Crystal; Symmetry; Method; Conduction band spin splitting parameter αc [eV Å]
Ca2RaPo3; #164; ML-r2SCAN with spin–orbit coupling; 0.000
RbAuH2; I4/mcm; ML-r2SCAN with spin–orbit coupling; 0.000